Estimates for ideal, clean interfaces

crystal; method; remark; result
R-3m YOF(0001) on P63/mmc K3P(10-10); estimated r2SCAN+rVV10; -; work of separation (WoS) 0.26 J m-2
Pnma NiSi(001)/Pnma Cr3C(011) interface; estimated r2SCAN+rVV10; -; work of separation (WoS) 4.18 J m-2
I4/mmm NbGa3(001)/Pm-3m Cu3Au(110) interface; estimated r2SCAN+rVV10; -; work of separation (WoS) 3.14 J m-2
Pnma Sr2Sn(001)/Pm-3m CsPbBr3(100) interface; estimated r2SCAN+rVV10; -; work of separation (WoS) 1.1 J m-2
Fm-3m Ag(110) on Fm-3m NiSi2(110); estimated r2SCAN+rVV10; -; work of separation (WoS) 1.82 J m-2
I4_1/amd Sn(110)/P6/mmm TaB2(10-12) interface; estimated r2SCAN+rVV10; -; work of separation (WoS) 2.47 J m-2
Fm-3m Ac(100)/P4/mmm TiAl(001) interface; estimated r2SCAN+rVV10; -; work of separation (WoS) 2.33 J m-2
Pt3Sn(111) on LaScO3(100) (orthorhombic perovskite structure); estimated r2SCAN+rVV10; this method failed a lab check: a work of adhesion's change between two substrates; interfacial cleavage energy 1.24 J m-2
P6_3/mmc PtSn(10-10)/R-3m RbTmS2(0001) interface; estimated r2SCAN+rVV10; this method failed a lab check: work of separation; work of separation (WoS) 0.41 J m-2
P6_3/mmc PdTe(0001)/Fm-3m Na2S(111) interface; estimated r2SCAN+rVV10; this method failed a lab check: work of separation; work of separation (WoS) 0.67 J m-2
Fm-3m LaMg3(100)/Cmcm Y3Ge4(001) interface; estimated r2SCAN+rVV10; -; work of separation (WoS) 2.08 J m-2
Pa-3 FeS2(100)/Pnma Sb2S3(100) interface; estimated r2SCAN+rVV10; -; work of separation (WoS) 0.47 J m-2
I4/mmm Sr2ZnN2(110)/Pmc2_1 AlInN2(110) [wurtzite (10-10)] interface; estimated r2SCAN+rVV10; -; work of separation (WoS) 1.35 J m-2
Fm-3m SrF2(110) on C2/c LiTa3O8(110); estimated r2SCAN+rVV10; -; work of separation (WoS) 0.31 J m-2
P4/mmm MnPt(101)/P6_3/m PrBr3(11-20) interface; estimated r2SCAN+rVV10; this method failed a lab check: work of separation; work of separation (WoS) 0.4 J m-2
Fm-3m Rh(111) on Fm-3m Mg2Si(110); estimated r2SCAN+rVV10; this method failed a lab check: work of separation; work of separation (WoS) 3.42 J m-2